Compound	Space group	Functional	Absorption coefficient at 589 nm from direct transitions [per μm]
RbKPtC2	P3m1	ML-r²SCAN shifted to the HSE06 gap	27.0